Read every value below as a machine-learned estimate of what the stated method would give, not as a calculation or measurement. Some random noise has been added.

For reference, the ML-predicted DFT-HSE06 binding energy of the complex for neutral pair from neutral constituents (energy cost of separating the pair) for interstitial Sc neighboring a Ni-for-Ti substitution in antiferrodistortive SrTiO₃ is 7.0 eV.
The binding energy (positive if they attract) (between neutral defects) obtained with ML-predicted DFT-HSE06 for a complex of substitutional vanadium on the Al site and O in an interstitial position in AlAs is about 2.4 eV.
At the ML-predicted DFT-HSE06 level, the pairing energy (neutral pair from neutral constituents, energy cost of separating the pair) for a vacancy of Hf next to Ag on Hf's site in HfO2 (Pca21) is about 0.7 eV.
Turning to F on As's site next to interstitial Fe in CuAu-I ordered InGaAs2 (P-4m2, an ordered alloy), the ML-predicted DFT-HSE06 E_bind (neutral pair from neutral constituents, > 0 is attractive) amounts to 1.71 eV.
The table lists the ML-predicted DFT-r2SCAN segregation energy for one W atom in an interstitial position at the interface of Si(100) with an overlayer of a-SiO1.22N0.52 (remark: an idealized interface; a learned potential made the glass) as about 0.0 eV.
Based on ML-predicted r2SCAN+rVV10, the relaxed work of separation (impurity left on the energetically preferred surface) for Mg(0001)/V-terminated V3Si(001) (A15 type) with 1.0e15 atoms/cm² of O between film and substrate (remark: this method has passed no lab check, and failed one on pairs that react) is estimated at 1.2 J/m2.
For interstitial Ag at the interface of Si(110) with an overlayer of V3Ge (remark: an idealized interface), the bulk-to-interface transfer energy (dopant energy at the best interface site minus that in the semiconductor) expected from ML-predicted DFT-r2SCAN is -2.0 eV.
With ML-predicted DFT-HSE06, the association energy (neutral pair from neutral constituents, energy cost of separating the pair) for a W–Y defect pair (W_i–Y_Ce) in ceria (CeO2) (Fm-3m, #225) is 1.2 eV.
As for interstitial Zr at the Fe3Si (D03)/SiGe(110) interface (remark: an idealized interface), the minimum segregation energy (interface minus semiconductor interior, at the most favourable site) with ML-predicted DFT-r2SCAN comes out at about -2.9 eV.
ML-predicted DFT-r2SCAN segregation energy (minimum dopant energy over interface sites minus its energy within the semiconductor) for Fe at an interstitial site at an interface site in the Mg/Si(111) stack (remark: an idealized interface): -1.98 eV.
With exchange and correlation described by ML-predicted DFT-r2SCAN, the segregation energy (best interface site versus semiconductor bulk, negative values favour pile-up) for an interface between ZrC and Si(110) containing interstitial Fe (remark: an idealized interface) is -1.8 eV.
Estimated interfacial work of separation for Pd(111) in contact with Mo2C(111) (ζ-Fe2N type) across an interface containing a sheet density of 7.1e14 F atoms per cm² (remark: this method has passed no lab check, and failed one on pairs that react) (ML-predicted r2SCAN+rVV10): 0.8 J/m2.
ML-predicted DFT-HSE06 binding energy (positive if they attract) (between neutral defects) for Au on Si's site next to interstitial H in zinc-blende SiGe (F-43m, an ordered alloy): 1.8 eV.
The entry for TaSi2(0001) (C40 type) covered first with C at a coverage of 0.15 ML and then with Cu(001) (remark: not checked against measurements) records the ML-predicted DFT-r2SCAN interfacial work of separation as about 2.5 J/m2.
At the ML-predicted DFT-r2SCAN level, the segregation energy (energy change on moving the dopant from inside the semiconductor to its most stable interface site) for N on the Ge sublattice where Y3Si5 (AlB2 type with ordered vacancies) meets Ge(110) (remark: an idealized interface) is -3.98 eV.
For the segregation energy (energy change on moving the dopant from inside the semiconductor to its most stable interface site) of the Ni2Si (Co2Si type)/SiGe(110) heterointerface hosting substitutional Al (remark: an idealized interface), ML-predicted DFT-r2SCAN yields -0.8 eV.
